# Values estimated by a neural network for real and hypothetical materials

Within ML-r2SCAN+rVV10, Cs₆Sr₄Al₄Ga₁₇Bi₃As₁₄ (space group No. 160) is found to have a net spin moment of 0.000 Bohr magnetons per atom.
Within ML-r2SCAN, Sr2ZnTe2Cl2 (space group P-4m2) is found to have a maximum phonon gap of 3 cm^-1.
Within ML-r2SCAN, ZrAl₅Rh₆ (space group No. 65) is found to have a net spin moment of 0.001 Bohr magnetons per atom.
Within ML-r2SCAN, Sr₃In₂Y₃ (space group No. 63) is found to have a ρ0 × λ of 55.1 ×10⁻¹⁶ Ω m².
Within ML-HSE06, CaMg₃SiN₄ (space group No. 88) is found to have a cell volume per atom of 11.9 Å^3/atom.
Dy3CoO6 (space group Cmc21) was studied in ML-r2SCAN, of the electrons alone, at long wavelengths, where its double refraction equals 0.096.
Within ML-r2SCAN, BaYNb (space group No. 129) is found to have a CIELAB lightness L* of 77.7.
Within ML-r2SCAN, Mg3IrGa2 (space group Cmmm) is found to have a predicted band-gap energy (incl. SOC) of 0.00 eV.
Within ML-r2SCAN shifted to the HSE06 gap, KInCr₂O₈ (space group No. 12) is found to have an Abbe value of 16.9.
Within ML-r2SCAN, HfFePd₆ (space group No. 123) is found to have a d ln μ/d ln V of the magnetic moment μ of 0.19.
amorphous Ti₀.₅₇Ge₀.₂₇Zr₀.₁₆O₂ was studied in ML-r2SCAN with HSE06's shift (remark: a learned potential made the glass; this method failed a lab check), where its RI at 633 nm equals 2.167.
Y₄ScRuN₆ (space group No. 1) was studied in ML-r2SCAN, where its longitudinal wave speed cL equals 7.40 km/s.